# ML estimates for known or invented materials (not first-principles results)

According to ML-r²SCAN+rVV10, TiTeF8 (space group I-4m2, No. 119) has an effective mass of electrons of 7.2 m0.
At the ML-HSE06 hybrid DFT level, a (10-1)-oriented surface of BeTa2Sb2O9 (space group C2/c, No. 15) (from the bulk band edges) shows an ionization energy of 7.31 eV.
At the ML-r2SCAN meta-GGA level, ScNbSnC (space group P-6m2, No. 187) shows a shear modulus μ of 85 GPa.
At the ML-r²SCAN with HSE06 band edges level, interstitial Nd in NdCoSeS (space group P21/c, No. 14) (remark: further charges may be stable; 4f levels left out) shows a (1+/0) CTL above the VBM of 1.15 eV.
According to ML-r2SCAN meta-GGA, Ta3V3N (space group P4/mmm) has a predicted electronic band gap of 0.00 eV.
According to ML-r2SCAN meta-GGA, a (210)-oriented surface of Hf4ZrSn2Te6O8 (space group P-1, No. 2) has an ionization energy of 5.04 eV.
According to ML-r²SCAN+rVV10, Cu at infinite dilution in Sb (space group R-3m, No. 166) has an E_sol relative to the pure solute element of 1.14 eV.
At the ML-HSE06 hybrid DFT level, CsPd4GaSb2Ge (space group P4/nmm, No. 129) shows a predicted electronic band gap of 0.00 eV.
According to ML-HSE06 hybrid DFT, Na3LiU2S6 (space group C2/m, No. 12) has a predicted electronic band gap of 2.31 eV.
At the ML-r2SCAN meta-GGA level, a (0001)-oriented surface of Sc2VFe3 (space group P63/mmc, No. 194) shows a surface energy of 2.10 J m⁻².
According to ML-HSE06 hybrid DFT, La2YBi3 (space group Immm, No. 71) has a predicted electronic band gap of 0.00 eV.
According to ML-r²SCAN with HSE06 band edges, HfNi2Ga in contact with InAlP2(001) (remark: this method failed a lab check) has an n-type barrier height of 0.99 eV.
At the ML model of the study of adsorption in HSE06+D4 (starting from r²SCAN's structures) level, a (20-1)-oriented surface of CoTeSe2 (space group C2/m, No. 12) shows an OH adsorption energy (HSE06+D4) of 0.88 eV.
According to ML-r²SCAN with HSE06 band edges, Nb3Ga2 in contact with 4H-SiC(0001) (remark: this method failed a lab check) has an n-type barrier height of 1.10 eV.
According to ML-r2SCAN meta-GGA, SiPo2O6 (space group P21212, No. 18) has a directionally averaged lattice thermal conductivity κl at 300 K for a monoisotopic composition (Peierls–Boltzmann equation, r2SCAN) of 2.19 W m-1 K-1.
According to ML-r²SCAN+rVV10 with HSE06 band edges, cubic GaP(110) with a tetragonal MoO2(100) overlayer (remark: this method failed a lab check) has an n-type barrier height of 1.45 eV.